Surrogate-model predictions

Task: estimate the surrogate r2SCAN+rVV10 result for tetragonal molybdenum dioxide (001) deposited on orthorhombic distrontium germanide (100) (remark: this method failed a lab check: work of separation).
Answer: ideal work of separation (W_sep) 1.65 J m-2

Task: estimate the surrogate r2SCAN+rVV10 result for orthorhombic Ir2Si (100) deposited on cubic zinc sulfide (110) (remark: this method failed a lab check: work of separation).
Answer: ideal work of separation (W_sep) 1.84 J m-2

Task: estimate the surrogate r2SCAN+rVV10 result for a cobalt aluminide (110)/Fe2P-type palladium silicide (11−21) stack (remark: this method has passed no lab check, and failed one on pairs that react).
Answer: separation work 3.23 J m-2

Q: What does surrogate r2SCAN+rVV10 give for I41md NbP(103) on R-3m Bi2Te2S(0001) (remark: this method failed a lab check: work of separation)?
A: The ideal work of separation (W_sep) is 0.52 J m-2.

Q: What does surrogate r2SCAN+rVV10 give for Cmcm TaB(010) on Pnma CaZrO3(001) (remark: this method failed a lab check: work of separation)?
A: The ideal work of separation (W_sep) is 2.8 J m-2.

Task: estimate the surrogate r2SCAN+rVV10 result for cubic hafnium dodecaboride (100) deposited on bcc molybdenum (100).
Answer: ideal work of separation (W_sep) 5.89 J m-2

Task: estimate the surrogate r2SCAN+rVV10 result for monoclinic Cu2SiSe3 (010) deposited on rhombohedral BiAlO3 (11-20).
Answer: ideal work of separation (W_sep) 1.33 J m-2

Q: What does surrogate r2SCAN+rVV10 give for Pm-3m Fe4N(100) on F-43m ScAuSn(110) (remark: this method failed a lab check: work of separation)?
A: The ideal work of separation (W_sep) is 2.96 J m-2.

Task: estimate the surrogate r2SCAN+rVV10 result for rock-salt terbium monotelluride (100) deposited on tetragonal Ti4O5 (100).
Answer: ideal work of separation (W_sep) 1.57 J m-2

Task: estimate the surrogate r2SCAN+rVV10 result for hexagonal palladium monotelluride (10-10) deposited on silicon carbide (100) [F-43m] (remark: this method failed a lab check: work of separation).
Answer: ideal work of separation (W_sep) 2.96 J m-2

Q: What does surrogate r2SCAN+rVV10 give for D0a TaNi3 (010) deposited on monoclinic Ni3Sn4 (001)?
A: The ideal work of separation (W_sep) is 3.34 J m-2.

Q: What does surrogate r2SCAN+rVV10 give for cubic vanadium nitride (100) deposited on 4H-CdBr2 (0001) [4H polytype] (remark: this method failed a lab check: work of separation)?
A: The ideal work of separation (W_sep) is 0.37 J m-2.